Estimated by a model fitted to DFT

molybdenum disilicide (110) (I4/mmm) on an aluminum (110) (Fm-3m) substrate by ML-predicted r2SCAN+rVV10 => interfacial work of separation 2.44 J m-2
zinc fluoride (100) (P4_2/mnm) on a NdRhO3 (001) (Pnma) substrate by ML-predicted r2SCAN+rVV10 => interfacial work of separation 1.92 J m-2
Fm-3m Co2MnSi(111) on Fm-3m Ca(100) by ML-predicted r2SCAN+rVV10 => interfacial work of separation 2.77 J m-2
Pm-3m ScPd3(111) on Pmc21 AlGaN2(100) [wurtzite (11-20)] by ML-predicted r2SCAN+rVV10 (remark: this method failed a lab check: work of separation) => interfacial work of separation 2.22 J m-2
P63/mcm Zr5Ge3(10-10) on P-4m2 AlInP2(001) [zincblende (100)] by ML-predicted r2SCAN+rVV10 (remark: this method failed a lab check: work of separation) => interfacial work of separation 2.6 J m-2
CoPt (001) (P4/mmm) on a silver hexafluorotantalate (001) (P4_2/mcm) substrate by ML-predicted r2SCAN+rVV10 (remark: this method failed a lab check: work of separation) => interfacial work of separation 1.04 J m-2
trinickel diselenide (11-20) (R32) on a Cu2HgSiTe4 (110) (I-42m) substrate by ML-predicted r2SCAN+rVV10 (remark: this method failed a lab check: work of separation) => interfacial work of separation 1.27 J m-2
potassium magnesium fluoride (110) (cubic perovskite type) covered by beryllium (0001) by ML-predicted r2SCAN+rVV10 (remark: this method failed a lab check: a work of adhesion's change between two substrates) => interfacial work of separation 0.55 J m-2